melt-quenched amorphous Si0.59Ba0.3B0.11O1.279N0.244 by ML-r²SCAN+rVV10 (remark: a learned potential made the glass) -> modulus of elasticity 59 GPa